# ML estimates for known or invented materials (not simulated directly)

1. La3AgGeTe7 [P63]: ML-r2SCAN r²SCAN energy gap without spin-orbit interaction 0.88 eV